Estimates, from a fitted model

Columns: ML-estimated bandgap [electron volts]; ML-estimated Debye temperature θ_D [kelvins]
Ga3InNa8Ge3S16: 3.12 251
GaZn2NaO4: 3.63 413
HoFe0.96Hg0.04O3: 2.11 465
CuK4Sb2Cl12: 1.52 181
Sn3CeP3: 0.49 273
InLaAg2Se4: 1.30 182
CdCs2Se3TeGe: 2.09 139
Sr0.2184Ca2.5116Ga0.18As2: 1.56 292
Cu2AgSbSe4 [#121]: 0.44 208
Mn0.96Te9Ni0.04: 0.71 153
Si2Ge2P4Ru [#1]: 1.55 486
Ba0.94Sr1.06ZnWO6 [#87]: 3.59 353
NaCuIn2Se4 [#122]: 1.29 189
SnZr2S6: 1.75 257
AgRhC4O4: 3.24 211
Sr2Li4Sn3S12Pb2: 2.06 250
LuScBaSe2S2: 2.10 257
In2Ge2Pb2O9: 3.21 315
K2TeH9: 4.29 207
Ga1.9Sn0.1O3: 4.92 543
CaBa2SO6: 5.21 434
KSi15: 0.68 518
MgEuGeSe4: 2.12 215
Cs0.5K2.5EuCl6: 3.01 173
Ba0.9Ag0.1Te: 2.45 164
Be2HgTe3: 1.70 218
BiTi2LiO6 [#161]: 3.36 434
K10Zn4Ge3.6Ru0.4S17: 2.20 237
SnMgBaSe4: 2.14 190
SnKPO5: 4.90 446
FeCrCs3As3: 0.65 149
LiCu2O3: 0.94 393